- Sc2CrCu4Sn6 (No. 139): ML-DFT (r2SCAN) daylight through a 10 nm film 18.9 %
- TiRu5Al4 (P4/mmm): ML-DFT (r2SCAN) daylight through a 10 nm film 34.6 %
- V8MnAl (No. 83): ML-DFT (r2SCAN) daylight through a 10 nm film 18.7 %
- Al3SeRh2 (No. 123): ML-DFT (r2SCAN) daylight through a 10 nm film 37.8 %
- InAu2Ga4 (C2/m): ML-DFT (r2SCAN) daylight through a 10 nm film 13.6 %
- Tb2Os2Al (No. 71): ML-DFT (r2SCAN) daylight through a 10 nm film 26.0 %
- Sc6BiTe2 (No. 189): ML-DFT (r2SCAN) daylight through a 10 nm film 37.6 %
- high-temperature LaIr2Si2: ML-DFT (r2SCAN) daylight through a 10 nm film 30.6 %
- Ag2Te2S3 (No. 2): ML-r²SCAN+rVV10 daylight through a 10 nm film 31.1 %
- Sr2ZnGe3 (No. 69): ML-DFT (r2SCAN) daylight through a 10 nm film 34.3 %
- CrRuZn (No. 107): ML-DFT (r2SCAN) daylight through a 10 nm film 13.2 %
- Zr4CN (P42/mmc): ML-DFT (r2SCAN) daylight through a 10 nm film 33.6 %
- Ba3InCu7Ag (No. 81): ML-DFT (r2SCAN) daylight through a 10 nm film 37.8 %
- Ba4RhAl12 (Im-3m): ML-DFT (r2SCAN) daylight through a 10 nm film 20.9 %
- Y3S2 (No. 167): ML-DFT (r2SCAN) daylight through a 10 nm film 45.1 %
- Ba2Sc3Ga5 (P63cm): ML-DFT (r2SCAN) daylight through a 10 nm film 25.1 %